ML-r²SCAN predicts that Al2RhO5 (110) (No. 58) has an E_vac − E_VBM of 6.8 eV.

ML-r²SCAN+U predicts that lithium vanadium pyrophosphate (102) (No. 4) has an E_vac − E_VBM of 6.1 eV.

ML-r²SCAN predicts that LuAl2F9 (10-10) (No. 164) has an E_vac − E_VBM of 9.9 eV.

ML-r²SCAN predicts that Ga9GeSb2O18 (001) (No. 62) has an E_vac − E_VBM of 5.7 eV.

ML-r²SCAN predicts that K16Be5Te8 (101) (No. 123) has an E_vac − E_VBM of 2.5 eV.

ML-r²SCAN predicts that NaTlMg6S8 (110) (No. 225) has an E_vac − E_VBM of 5.5 eV.

ML-r²SCAN+rVV10 predicts that SmP3Se6 (001) (No. 11) (remark: 4f levels left out) has an E_vac − E_VBM of 5.4 eV.

ML-r²SCAN+rVV10 gives Ag2Se3 (010) (No. 43) an E_vac − E_VBM of 4.9 eV.

ML-r²SCAN predicts that Al2GaN3 (100) (No. 36) has an E_vac − E_VBM of 6.1 eV.

ML-r²SCAN gives BaSnIr2S6 (0001) (No. 176) an E_vac − E_VBM of 2.3 eV.

ML-r²SCAN predicts that the (100) surface of Ti2Ir2BiSb (Pm) has an E_vac − E_VBM of 4.0 eV.

ML-r²SCAN gives copper metavanadate (11-1) (No. 14) an E_vac − E_VBM of 7.7 eV.

ML-r²SCAN+U+rVV10 predicts that the (011) surface of Mg2NiWO6 (P21/c) has an E_vac − E_VBM of 6.2 eV.

ML-r²SCAN predicts that ZrIrTlH6 (110) (No. 216) has an E_vac − E_VBM of 4.8 eV.

ML-r²SCAN gives Sr2VN3 (010) (No. 15) an E_vac − E_VBM of 2.4 eV.

ML-r²SCAN+U+rVV10 gives the (103) surface of Li6FeBr8 (I4/mmm) an E_vac − E_VBM of 6.0 eV.

ML-r²SCAN+rVV10 gives NaBaP (10-10) (No. 194) an E_vac − E_VBM of 2.7 eV.

ML-r²SCAN+rVV10 gives AgCd2AlTe4 (102) (No. 121) an E_vac − E_VBM of 5.5 eV.

ML-r²SCAN+rVV10 predicts that the (110) surface of Cs2MgSnTe4 (C2/c) has an E_vac − E_VBM of 4.3 eV.

ML-r²SCAN predicts that K2Er2B2SeO10 (100) (No. 14) (remark: 4f levels left out) has an E_vac − E_VBM of 5.0 eV.

ML-r²SCAN gives Pt2WSeO10 (001) (No. 64) an E_vac − E_VBM of 7.1 eV.

ML-r²SCAN gives CaGa2Te4 (011) (No. 66) an E_vac − E_VBM of 5.8 eV.

ML-r²SCAN+U predicts that Li4PtHfO6 (101) (No. 5) has an E_vac − E_VBM of 5.2 eV.

ML-r²SCAN+rVV10 predicts that the (11-1) surface of C30H15IN9 (P1) has an E_vac − E_VBM of 5.5 eV.